Estimated by a model fitted to DFT

surrogate r2SCAN+rVV10 predicts that MoSi2 (001) covered by CoGe (100) has a work of separation per unit area of 3 J/m².
surrogate r2SCAN+rVV10 predicts that P42/mnm IrO2(110) on Fm-3m NaI(100) (remark: this method failed a lab check: work of separation) has a work of separation per unit area of 0.8 J/m².
surrogate r2SCAN+rVV10 predicts that Pnma LaYO3(110) on I-42d CuInSe2(103) has a work of separation per unit area of 1.1 J/m².
surrogate r2SCAN+rVV10 predicts that YZn (100) covered by Ti2AlN (0001) has a work of separation per unit area of 3.7 J/m².
surrogate r2SCAN+rVV10 gives MoC (10-11) covered by ScPt3 (100) a work of separation per unit area of 4.1 J/m².
surrogate r2SCAN+rVV10 gives BaBiO3 (010) covered by Na (100) (remark: this method failed a lab check: work of separation) a work of separation per unit area of 1.7 J/m².
surrogate r2SCAN+rVV10 gives Fddd TiGe2(010) on Im-3m Cs(111) a work of separation per unit area of 1 J/m².
surrogate r2SCAN+rVV10 predicts that Al (100) covered by Zn (10-10) has a work of separation per unit area of 1.6 J/m².
surrogate r2SCAN+rVV10 predicts that Pnma CaSnO3(010) on Fm-3m AgCl(100) has a work of separation per unit area of 1.2 J/m².
surrogate r2SCAN+rVV10 predicts that NiSi (001) covered by LaZn (100) has a work of separation per unit area of 3.1 J/m².
surrogate r2SCAN+rVV10 gives Ta2N (0001) covered by Ti (0001) a work of separation per unit area of 5.7 J/m².
surrogate r2SCAN+rVV10 predicts that Sr2B2O5 (001) covered by VIr3 (110) (remark: this method failed a lab check: work of separation) has a work of separation per unit area of 1.9 J/m².